monolayer MoTe2 on Ag(110) was studied in ML-r2SCAN+rVV10, where its unrelaxed interfacial cleavage energy equals 0.8 J/m^2.
Within ML-r2SCAN+rVV10 with HSE06 band edges, Re(0001) (P6_3/mmc)/Al4C3(0001) (R-3m) (remark: this method failed a lab check) is found to have an electron barrier height of 0.6 eV.